Task: estimate the ML-r2SCAN result for Cr3TiEuSb5 in #119.
Answer: estimated energy gap 0.00 eV

Task: estimate the ML-r2SCAN result for Ag3K3AsP in #166.
Answer: estimated energy gap 1.38 eV

Task: estimate the ML-r2SCAN result for ZnAgGdTeO6 in #4.
Answer: estimated energy gap 1.78 eV

Q: What does ML-r²SCAN+U give for GeNiP2O8 in #12?
A: The estimated energy gap is 3.96 eV.

Q: What does ML-r2SCAN give for Al5YO9 in #14?
A: The estimated energy gap is 5.33 eV.

Task: estimate the ML-r2SCAN result for Ti4SiB2Te2 in #107.
Answer: estimated energy gap 0.00 eV

Q: What does ML-r2SCAN give for Fe12Ga4P3N in #83?
A: The estimated energy gap is 0.00 eV.

Q: What does ML-r²SCAN+U give for PuBi6O12 in #2?
A: The estimated energy gap is 1.62 eV.